ML estimates for known or invented materials (not simulated directly):

| Crystal | Space group | System | Functional | Remark | Result |
|---|---|---|---|---|---|
| LaLu3BiW2O13 | C2/c, monoclinic | - | ML-r2SCAN | - | mean electron mass 3.3 m_e |
| 3C-SiC(110) with a Ti3Ga overlayer | - | - | ML-r2SCAN | - | interface energy 1.15 J/m² |
| LaPtAu11 | C2/m, monoclinic | neutral Pt vacancy defect (Vac_Pt), platinum-rich environment | ML-r2SCAN | - | defect formation energy 0.68 eV |
| amorphous Ti34B48Ta18 | - | - | ML-r2SCAN | a learned potential made the glass; the modulus is about 15% above a fully relaxed glass's | Young's modulus 245 GPa |
| Hf5Fe15Ag10As12P8(10-12) | P-6m2, hexagonal | - | ML-r2SCAN+rVV10 | - | surface energy 1.28 J/m2 |
| Al2SiTe(101) | I-42d, tetragonal | from the bulk band edges | ML-r2SCAN+rVV10 | - | ionization energy 4.99 eV |
| Be2Si2AsP3 | C2, monoclinic | Ca interstitial defect (Ca_i) | an ML model of the study of a defect (r2SCAN, against HSE06's band edges) | further charges may be stable | defect's formation energy in mid-gap, under the growth that favours it 4.07 eV |
| two-layer MoAg2S4 | - | - | ML-r2SCAN+rVV10 | this method failed a lab check | work of separation 0.247 J/m² |
| Er6US12 | R-3, rhombohedral | - | ML-r2SCAN+rVV10 | - | hole mass 1.73 m_e |
| Fe3Ta2F2 | R-3m, rhombohedral | - | ML-r2SCAN | - | plasma frequency 2.35 eV |
| TiSi3O8 | P3121, trigonal | neutral O vacancy defect (Vac_O), oxygen-rich environment | ML-HSE06 | - | defect formation energy 5.48 eV |
| calcium magnesium silicide | Pnma, orthorhombic | Si-site In (In_Si), growth conditions giving the lowest defect formation energy | ML-r2SCAN with HSE06 band edges | further charges may be stable | formation energy with Fermi level in mid gap 0.65 eV |
| ScTa5P5(10-1) | C2/m, monoclinic | - | ML-r2SCAN | - | adsorption energy of CO by r2SCAN -1.92 eV |
| LiCdAsTe3 | Cm, monoclinic | - | ML-r2SCAN+rVV10 | - | mean electron mass 0.31 m_e |
| Lu2MgSc2ZnS8 | Pnma | Zr on Lu's site | ML-HSE06 | further charges may be stable | transition level above valence band (0/-1) 2.74 eV |
| Mo3Ni3N | Fd-3m, cubic | - | ML-r2SCAN | - | bulk modulus 286 GPa |
| glassy Sr40.7Lu12.8O19.5N27 | - | - | ML-r2SCAN+rVV10 | a learned potential made the glass | density 5.16 g/cm³ |
| cubic CuCl(100) covered by tetragonal TaBO4(100) | - | - | ML-r2SCAN+rVV10 | this method failed a lab check | work of separation 0.59 J/m² |
| film of NbV on a-Al2O3, with 4.5 interfacial O atoms per nm² | - | - | ML-r2SCAN | a learned potential made the glass | unrelaxed work of separation 2.31 J/m² |
| glassy Se-As-Si-Sb (36 at.% As, 16 at.% Si and 11 at.% Sb, balance Se) | - | - | ML-r2SCAN+rVV10 | a learned potential made the glass | formation energy -0.12 eV/atom |
| Pb(111) on top of orthorhombic perovskite-structured SrHfO3(001) | - | - | ML-r2SCAN+rVV10 | this method failed a lab check | work of separation 0.59 J/m² |
| junction between β-Al0.25In0.25Ga1.5O3 and β-Al1.25In0.5Ga0.25O3, pseudomorphic on β-Al0.5Ga1.5O3(010) | - | - | an ML model of a dielectric-dependent hybrid + spin-orbit coupling | this method failed a lab check | electron barrier from the first layer into the second 0.39 eV |
| 1L PdSe2 contacted by NbS2 | - | - | ML-r2SCAN+rVV10 with HSE06 band edges | this method failed a lab check | electron barrier 1.81 eV |
| NaCuSe | Pnma, orthorhombic | diffusion of interstitial Na, ion charge: 1, path: the easiest | ML-r2SCAN on a learned potential's paths | - | migration barrier 0.13 eV |